Please note that all values here are machine-learned estimates of the indicated method's results, not actual calculations or measurements. Some random noise has been added.

The ML-HSE06 hybrid DFT number for the incremental interstitial binding energy of a single Li interstitial held at a cluster of two Be substituted next to a vacancy in Si (remark: all defects neutral) is 1.6 eV.
System: a pair made of the S vacancy and a substitutional Ta impurity at the W site in 2H-WS2; functional: ML-HSE06 hybrid DFT; binding energy (positive if they attract) (between neutral defects): 0.4 eV.
Modelling a hafnium–zirconium defect pair (Hf_Ge–Zr_Ge) in Ge with ML-HSE06 hybrid DFT, one finds that the Eb for neutral pair from neutral constituents (positive if bound) is 1.8 eV.
With exchange and correlation described by ML-HSE06 hybrid DFT, the association energy (energy cost of separating the pair) for neutral pair from neutral constituents for Ni_i–Sn_Si in zincblende SiC is 0.97 eV.
The ML-r2SCAN meta-GGA relaxed interfacial work of separation for Cu(001) deposited over B impurities at 5.7e14 cm⁻² on baddeleyite-type HfO2(-111) (remark: not checked against measurements) is 0.88 J/m2.
In the ML-HSE06 hybrid DFT description of La on Ge's site next to Pt on Ge's site in zinc-blende SiGe (F-43m, an ordered alloy), the pairing energy (energy cost of separating the pair) for neutral defects is 1.4 eV.
ML-HSE06 hybrid DFT predicts the binding energy (positive if they attract) (between neutral defects) for F on Si's site next to Fe on Ge's site in zinc-blende SiGe (F-43m, an ordered alloy) to be 1.94 eV.
Based on ML-HSE06 hybrid DFT, the binding energy of the complex (energy cost of separating the pair) for neutral pair from neutral constituents for substitutional iron on the tungsten site adjacent to substitutional bismuth on the sulfur site (FeW–BiS) in 2H-tungsten disulfide is estimated at 1.16 eV.
For Mg(0001) bonded to NbC(001) with 7.3e14 Cl atoms per square centimetre in between (remark: this method has passed no lab check, and failed one on pairs that react), the relaxed film-substrate work of separation expected from ML-r2SCAN+rVV10 is 0.62 J/m2.
Density functional theory with ML-HSE06 hybrid DFT puts the binding energy (positive if they attract) (between neutral defects) for Ta<sub>Si</sub>–Ag<sub>Ge</sub> in zinc blende Si<sub>0.5</sub>Ge<sub>0.5</sub> (F-43m, ordered alloy phase) at 1.97 eV.
Using ML-r2SCAN+rVV10, we find that the work of separation for La(111) on HfC(001) with O impurities at 1.3e15 cm⁻² trapped beneath the film (remark: this method has passed no lab check, and failed one on pairs that react) is 1.09 J/m2.
With ML-r2SCAN meta-GGA, the relaxed separation work (lower of the values for leaving the impurity on the film or on the substrate) for the Ag(001)/SnO2(101) boundary decorated with Ti at 11.7 atoms per nm² (remark: not checked against measurements) is 1.59 J/m2.
As for amorphous Sc0.6La0.4O1.5 on Si(001) with an extra Mn atom between lattice sites at the interface (remark: an idealized interface; a learned potential made the glass), the interfacial segregation energy with ML-r2SCAN meta-GGA comes out at -0.2 eV.
Our ML-HSE06 hybrid DFT estimate of the binding energy (positive if they attract) (between neutral defects) for the Ti(i)–Br(O) pair in o-hafnium(IV) oxide (Pca21) is -0.5 eV.
Turning to the rhenium–tungsten complex (Re_Ge–W_Ge) in diamond-cubic Ge (Fd-3m), the ML-HSE06 hybrid DFT E_b for neutral pair from neutral constituents (positive if bound) amounts to 1.8 eV.
The ML-HSE06 hybrid DFT value of the binding energy (positive if they attract) (between neutral defects) for a defect pair of a substitutional arsenic impurity and a silver interstitial defect in silicon is 0.3 eV.
The ML-HSE06 hybrid DFT association energy (positive if bound) for neutral defects for Br on Te's site next to interstitial Sc in ZnTe (F-43m) is -0.06 eV.
